CaMg3Si7 (space group R-3c) by ML-r²SCAN -> bulk modulus 67 GPa